Estimates for ideal, clean interfaces

Crystal	Functional	Remark	W_sep [J m⁻²]
Ni3Se2(10-11)/YCu5(0001) interface	ML-r2SCAN+rVV10	-	2.19
Mg(0001) deposited on Bi2O3(−101)	ML-r2SCAN+rVV10	this method failed a lab check: a work of adhesion's change between two substrates	1.1
CrB(010)/MgF2(100) interface	ML-r2SCAN+rVV10	this method failed a lab check: work of separation	0.66
I4/mmm In(110) on R-3c Ga2O3(01-12)	ML-r2SCAN+rVV10	this method failed a lab check: work of separation	0.88
PdSe2(001)/Mg3NF3(100) interface	ML-r2SCAN+rVV10	-	0.55
ErSb(100)/cubic CdSe(100) interface	ML-r2SCAN+rVV10	this method failed a lab check: work of separation	0.95
ZnF2(110)/YNiSb(110) interface	ML-r2SCAN+rVV10	-	1.15
MgCu2(100)/Ba3SiO5(001) interface	ML-r2SCAN+rVV10	this method failed a lab check: work of separation	1.13
CoGa3(001)/NdTe(100) interface	ML-r2SCAN+rVV10	-	1.81
P21/c Pd7Se2(100) on Pm-3m SrMnO3(111)	ML-r2SCAN+rVV10	this method failed a lab check: work of separation	1.77
F-43m ZnS(110) on Ia-3 Tm2O3(110)	ML-r2SCAN+rVV10	-	1.3
hexagonal GaN(11-20)/MgGeAs2(001) interface	ML-r2SCAN+rVV10	-	1.23
Cs2S(001)/Bi2SiO5(100) interface	ML-r2SCAN+rVV10	-	0.91
MgV2O6(10-1)/BiO2(111) interface	ML-r2SCAN+rVV10	-	0.65
Al(111) deposited on W-terminated WC(0001)	ML-r2SCAN+rVV10	this method has passed no lab check, and failed one on pairs that react	4.39
K(100)/ZrAl3(001) interface	ML-r2SCAN+rVV10	-	0.87
TiN(100)/AgAlS2(101) interface	ML-r2SCAN+rVV10	this method failed a lab check: work of separation	1.11
I-42m Cu2ZnGeS4(110) on Fm-3m GeTe(110)	ML-r2SCAN+rVV10	-	0.58
I4/mmm In(101) on I-4 BPO4(100)	ML-r2SCAN+rVV10	this method failed a lab check: work of separation	0.3
ZrSi2(010)/CoSn2(101) interface	ML-r2SCAN+rVV10	-	2.25
Cu3Sn(021)/BeAl2O4(100) interface	ML-r2SCAN+rVV10	this method failed a lab check: work of separation	1.43
LaPt2(111)/MgCl2(0001) interface	ML-r2SCAN+rVV10	this method failed a lab check: work of separation	0.46
Pm-3m TbHg(100) on P42/mnm MgSb2O6(001)	ML-r2SCAN+rVV10	this method failed a lab check: work of separation	5.08
CoPt(100)/PbF2(111) interface	ML-r2SCAN+rVV10	this method failed a lab check: work of separation	0.95
ZrB2(0001)/NaCl(110) interface	ML-r2SCAN+rVV10	this method failed a lab check: work of separation	0.87
AlNbO4(001)/MgSe(100) interface	ML-r2SCAN+rVV10	-	0.34
CuBS2(101)/cubic C(111) interface	ML-r2SCAN+rVV10	-	2.48
HfW2(100)/KBr(100) interface	ML-r2SCAN+rVV10	this method failed a lab check: work of separation	0.71
Mo(110)/Sb2Te(0001) interface	ML-r2SCAN+rVV10	-	2.06
Ca3GeO(121)/Cu2SnS3(010) interface	ML-r2SCAN+rVV10	-	1.72
Bi2Ir2O7(111)/hexagonal CdSe(10-10) interface	ML-r2SCAN+rVV10	this method failed a lab check: work of separation	0.79
P4/mmm MnPt(001) on R3m InSe(0001)	ML-r2SCAN+rVV10	this method failed a lab check: work of separation	1.3